Rough figures, taken from calculations and perturbed at random

Q: What does approximate HSE06 give for the Sr-Al pair (Sr_Hf–Al_Hf) in HfO₂ (space group Pca2₁)?
A: The binding energy (positive if they attract) (Fermi level at mid-gap) is -0.15 eV.

Task: estimate the approximate HSE06 result for B on Ga's site next to a vacancy of Ga in wurtzite GaN (space group P63mc) (remark: B_Ga–v_Ga can rearrange into a lower defect).
Answer: transition level above valence band (-1/-2) 1.79 eV

Q: What does approximate HSE06 give for the vacancy-S pair (V_N–S_N) in wurtzite AlN (space group P6₃mc) (remark: S_N–v_N(+4) may not be converged)?
A: The binding energy (positive if they attract) (S_N(+1) + v_N(+3) → S_N–v_N(+4)) is -1.67 eV.

Q: What does approximate r²SCAN give for Cl migration by the interstitial mechanism in Si (space group Fd-3m) (diamond-cubic, charge +1) (remark: The program warned of excitonic_instability at the lowest form or on the highest hop, so an electronic state may not be the lowest; At the highest saddle the closed shell isn't the lowest electronic state)?
A: The migration barrier (in all three dimensions) is 1.89 eV.

Task: estimate the approximate HSE06 result for a vacancy of O next to interstitial H in HfZrO4 (space group Pc) (an ordered alloy).
Answer: binding energy (positive if they attract) (v_O(+2) + H_i(+1) → v_O–H_i(+3)) -0.33 eV

Task: estimate the approximate HSE06 result for Ga on Zr's site next to Si on Zr's site in monoclinic ZrO2 (space group P21/c) (remark: the host may rearrange around Ga_Zr–Si_Zr(+1)).
Answer: binding energy (positive if they attract) (Ga_Zr(0) + Si_Zr(+1) → Ga_Zr–Si_Zr(+1)) 1.08 eV

Task: estimate the approximate HSE06 result for the Mg-Hf pair (Mg_Si–Hf_Si) in β-Si₃N₄.
Answer: transition level above valence band (0/-1) 0.48 eV

Q: What does approximate HSE06 give for the N-Ga pair (N_O–Ga_Sn) in rutile SnO₂?
A: The binding energy (positive if they attract) (between neutral defects) is 0.6 eV.

Task: estimate the approximate HSE06 result for the Ge-Cl pair (Ge_Ga–Cl_O) in monoclinic Ga₂O₃.
Answer: transition level above valence band (+2/0) 3.65 eV

Q: What does approximate HSE06 give for Geᵢ diffusion in In₂O₃ (space group Ia3̄) (bixbyite, charge state +4) (remark: r2SCAN's barrier changed by -0.67 eV from the smaller supercell to the larger, so it may not be converged in the cell's size)?
A: The migration barrier (in all three dimensions) is 1.09 eV.

Q: What does approximate HSE06 give for As on Ga's site next to N on As's site in zinc-blende GaAs (space group F-43m)?
A: The binding energy (positive if they attract) (As_Ga(0) + N_As(0) → As_Ga–N_As(0)) is 0.8 eV.

Task: estimate the approximate r²SCAN result for Znᵢ diffusion in SiC (space group F4̄3m) (3C, charge state +2).
Answer: migration barrier (in all three dimensions) 2.49 eV